Surrogate-model predictions

B-terminated aluminium diboride-structured NbB2 (0001)–CuPd (110) interface; ML-predicted r2SCAN+rVV10 (remark: this method has passed no lab check, and failed one on pairs that react); W_sep: 3.68 J/m^2
Pm-3m Sr3SnO(110) on Pnma Sr3GeO(010); ML-predicted r2SCAN+rVV10 (remark: this method failed a lab check: work of separation); W_sep: 1.05 J/m^2
tetragonal Pd4Se (001) on top of tetragonal Ba4Sb2O (001); ML-predicted r2SCAN+rVV10 (remark: this method failed a lab check: work of separation); W_sep: 2.12 J/m^2
R-3c LaCuO3(01-12) on I4/mcm Pt3Ge(112); ML-predicted r2SCAN+rVV10; W_sep: 2.79 J/m^2
orthorhombic PtGe (011) on top of cubic TiN (100); ML-predicted r2SCAN+rVV10; W_sep: 1.35 J/m^2
full-Heusler Co2FeAl (111) on top of trigonal CaZn2P2 (0001); ML-predicted r2SCAN+rVV10 (remark: this method failed a lab check: work of separation); W_sep: 3.03 J/m^2
cubic MgAu (110) on top of tetragonal NbP (103); ML-predicted r2SCAN+rVV10; W_sep: 1.76 J/m^2
monoclinic Co2Al9 (001) on top of SiC (110) (F-43m); ML-predicted r2SCAN+rVV10 (remark: this method failed a lab check: work of separation); W_sep: 3.26 J/m^2